Surrogate-model predictions

Compound; Case; Functional; Binding energy with the Fermi level at mid-gap [eV]
β-Si3N4; O at a N site beside Na at a Si site; ML-estimated HSE06; 3.64